According to ML-r²SCAN+rVV10, the Cr(110)–B-terminated AlB2(10−14) interface (remark: this method failed a lab check) has a separation work of 3.77 J/m².
At the ML-PBEsol+U level, rhombohedral BaCa3MgO5 in R3c (remark: without LO-TO splitting) shows a highest Γ-point phonon frequency of 572 cm-1.
According to ML-HSE06, on the structure from r²SCAN+D4, tetragonal BaCaTe4 in I422 has a high-frequency dielectric constant (HSE06) of 8.2.
At the ML-HSE06 + SOC level, the ZnSTe (31.25% Te)–MgS heterointerface, (001) orientation, at the in-plane lattice constant of ZnSe (remark: this method failed a lab check) shows a ΔE_v (ZnS0.6875Te0.3125 relative to MgS) of 2.04 eV.
At the ML-r²SCAN with hybrid band edges level, the amorphous Ba2La2O5/GaN interface (remark: a learned potential made the glass; this method failed a lab check) shows an electron injection barrier of 1.20 eV.
At the ML-r2SCAN level, the neutral V_O defect in rhombohedral Sr2HfZrO6 in R3 (O-rich) shows a defect formation energy of 7.04 eV.
According to ML-r²SCAN with hybrid band edges, amorphous Tm0.6Ga0.4O1.5 on GaAs (remark: a learned potential made the glass; this method failed a lab check; 4f levels left out) has an electron injection barrier of 1.26 eV.
At the ML-RPBE level, the orthorhombic ScMg2Zn(130) surface in Cmcm shows a ΔE_ads(NH3) at the RPBE level of -0.75 eV.
At the ML-r2SCAN level, G-phase Zr6Ni16Ge7 shows an elastic shear modulus of 94 GPa.
At the ML-r²SCAN+U, with HSE06's ε∞ level, tetragonal Sn6MnO8 in P42/m shows a static dielectric constant ε_0 of 12.2.
According to ML-PBEsol, the (221) surface of ScNi in Pm-3m has a vacuum work function of 3.41 eV.
At the ML-r2SCAN level, the (111) surface of SrCoIn5 in P4/mmm shows a surface energy γ of 0.74 J/m².
According to ML-r²SCAN+rVV10, 2L-PdSe (remark: this method failed a lab check) has a work of adhesion (W_ad) of 0.573 J/m².
According to ML-r²SCAN with hybrid band edges, amorphous Sc0.8Hf0.2O0.97N0.42 on GaN (remark: a learned potential made the glass; this method failed a lab check) has an electron injection barrier of 1.08 eV.
According to ML-r²SCANh, orthorhombic In2GaN3 in Cmc21 has a predicted E_g of 1.33 eV.
At the ML-r²SCAN+rVV10 with HSE06 band edges level, 1L-MoS2/PtTe2 (remark: this method failed a lab check) shows a φ_Bn of 0.35 eV.
At the ML-r2SCAN level, the (110) surface of Cd4OSe3 in Pmn21 shows a VBM depth below vacuum of 6.09 eV.
According to ML-HSE06 + SOC, the MgS–HgCdS (31.25% Hg) heterointerface, (110) orientation, at the in-plane lattice constant of GaAs (remark: this method failed a lab check) has a ΔE_v (MgS relative to Hg0.3125Cd0.6875S) of -1.31 eV.
At the ML-r²SCAN+U level, orthorhombic Ba6InFe3Se4S24 in Ima2 shows a hole mass of 6.9 m_e.
According to ML-r²SCAN+rVV10, trigonal SrRuTeO6 in P-31c has a compression modulus of 108 GPa.
At the ML-r2SCAN level, the (010) surface of CaLaMgSbO6 in Pc shows a surface energy γ of 1.43 J/m².
At the ML-HSE06 level, the orthorhombic Y2SnSe4(010) surface in Cmc21 (from the bulk band edges) shows a VBM depth below vacuum of 5.06 eV.
At the ML-r2SCAN level, the neutral V_Mn defect in orthorhombic MnNi5 in Cmmm (Mn-rich) shows a defect formation energy of 2.61 eV.
At the ML-r²SCAN+rVV10 level, monoclinic Nb2MoS6 in Cm shows a plasma frequency of 1.55 eV.
At the ML-r²SCAN on a learned potential's paths level, interstitial rhodium diffusion in orthorhombic Rh2NiSb in Pmmn (path: the easiest) shows an E_mig of 0.59 eV.
According to ML-r2SCAN, orthorhombic Ba8Al3CuAg4 in C222 has an E_form of -0.18 eV/atom.
According to ML-r²SCAN+rVV10, the neutral V_O defect in orthorhombic Ag2SiO3 (silver metasilicate) in P212121 (O-rich) has a defect formation energy of 3.66 eV.
At the ML-r2SCAN level, orthorhombic Cr2IrPt in Pmm2 shows an elastic shear modulus of 120 GPa.
According to ML-r2SCAN, orthorhombic WAs in Pnma has a predicted E_g of 0.00 eV.
According to ML-r2SCAN, amorphous Sb8Se68Te24 (remark: a learned potential made the glass) has a total dielectric constant (electronic + ionic) of 19.3.
According to ML-r2SCAN, the triclinic Pt2Ca13(-211) surface in P-1 has a surface energy γ of 0.51 J/m².
According to ML-HSE06, tetragonal RbIO4 (rubidium periodate) in I41/a has an optical permittivity ε_opt of 2.46.